Surrogate-model predictions

At the ML-r2SCAN+rVV10 level, P63/mmc MnSb(10-11) on Cmcm YGe(010) shows a work of separation of 2.04 J/m^2.

At the ML-r2SCAN+rVV10 level, the Pb (100)/ThRh₃ (111) interface shows a work of separation of 2.59 J/m^2.

According to ML-r2SCAN+rVV10, the V₃Sn (110)/Sr₂Nb₂O₇ (010) interface (remark: this method failed a lab check: work of separation) has a work of separation of 2.43 J/m^2.

At the ML-r2SCAN+rVV10 level, a Ni (111) coating on Li-terminated LiAlO₂ (101) (remark: this method failed a lab check: a work of adhesion's change between two substrates) shows a work of separation of 0.82 J/m^2.